Surrogate-model predictions

When an In(101)/Zr-terminated Zr₂SnC(0001) stack is calculated with ML-estimated r²SCAN+rVV10 (remark: this method has passed no lab check, and failed one on pairs that react), the interfacial work of separation is 3.13 J m-2.